Properties predicted by machine learning for known or invented materials (not calculations)

the single-layer PdS2/ZrSiSe interface was studied in ML-r2SCAN+rVV10 with HSE06 band edges (remark: this method failed a lab check), where its electron Schottky barrier equals 0.92 eV.
amorphous Hf86Ca14 oxynitride with 20% N was studied in ML-r²SCAN (remark: a learned potential made the glass), where its zero-frequency dielectric constant equals 20.2.
Within ML-r²SCAN, NaCuSnTe2 (space group R-3m, #166) is found to have a mh* of 0.62 m0.
Within ML-r²SCAN, a dilute Hf solute in Al (space group Fm-3m) is found to have an impurity solution energy relative to its pure element of -1.09 eV.
KTeOF3 (space group P21) was studied in ML-r²SCAN, where its predicted band gap equals 5.14 eV.
Within ML-r2SCAN with hybrid band edges, a film of amorphous Al0.9Lu0.1O0.91N0.39 on 4H-SiC (remark: a learned potential made the glass; this method failed a lab check) is found to have an electron injection barrier of 0.55 eV.
Within ML-r2SCAN+D3, amorphous Sb11S73Te16 (remark: a learned potential made the glass) is found to have a predicted bandgap energy with band tails omitted of 1.32 eV.
The point defect H_i in BaZnAsF (space group P4/nmm, #129) (defect formation energy minimized over growth conditions) was studied in ML-r2SCAN with HSE06 band edges (remark: further charges may be stable), where its ΔHf (EF = E_VBM + Eg/2) equals 1.46 eV.
Within ML-r2SCAN+rVV10, the single-layer WSSe (Se side down)/PdBi2 interface is found to have a work of separation without relaxation of 0.33 J/m^2.
Within ML-r²SCAN, Ti3Tl on amorphous HfO2 (remark: a learned potential made the glass) is found to have an ideal work of separation with unrelaxed surfaces of 2.58 J/m^2.
a (33-1)-oriented Zn3Se2S surface (space group Cc, #9) was studied in ML-r²SCAN, where its surface energy σ equals 0.46 J/m^2.
Within ML-r²SCAN, Sc3ZnB4 (space group Pmmm, #47) is found to have a bulk modulus B0 of 143 GPa.
Ba8Hf7TiO24 (space group Pm-3m, #221) was studied in ML-r²SCAN, where its ε_inf equals 4.54.
a (010)-oriented La3Zn2Ga surface (space group Cmmm, #65) was studied in ML-RPBE, where its energy of hydrogen adsorption with the revised Perdew–Burke–Ernzerhof (RPBE) functional equals -0.42 eV.
Within ML-r2SCAN+rVV10, BaO-terminated cubic perovskite-type BaTiO3(001) covered by NiAl(110) (remark: this method failed a lab check) is found to have an interfacial work of separation of 0.82 J/m^2.
Within ML-r²SCAN, Li4Cr6Ni15Rh5 (space group C222) is found to have a modulus of rigidity (G) of 84 GPa.
Li2MgSnSe4 (space group I-4) was studied in ML-r2SCANh, where its εs equals 7.2.
amorphous In41Ge32C27 oxide was studied in ML-r²SCAN (remark: a learned potential made the glass), where its zero-frequency dielectric constant equals 10.3.
GaAs0.75Sb0.25/In0.3125Al0.6875As0.875P0.125 on InP(001) was studied in ML-HSE06 with spin–orbit coupling (remark: this method failed a lab check), where its band offset CBM(second layer) − CBM(first layer) equals 0.52 eV.
amorphous Si0.7Mg0.3O1.7 on GaAs was studied in ML-r2SCAN with hybrid band edges (remark: a learned potential made the glass; this method failed a lab check), where its electron injection barrier equals 3.30 eV.
amorphous 97.4GeO2-2.6Sc2O3 (mol%) was studied in ML-r²SCAN (remark: a learned potential made the glass), where its formation energy per atom equals -2.15 eV per atom.
NaHf7Br3O11 (space group P1) was studied in ML-r²SCAN, where its εs equals 14.7.
The point defect N_O in SrMoO4 (space group I4_1/a, #88) was studied in ML-r2SCAN with HSE06 band edges (remark: further charges may be stable), where its donor level (0/+1) above Ev equals 2.00 eV.
The (010) surface of KCuThN3 (space group Cmcm) was studied in ML-r²SCAN, where its ionization energy equals 1.85 eV.